La$_{3}$DyMo$_{2}$O$_{6}$ in C2/m, monoclinic / ML-r2SCAN+U / B/G 2.39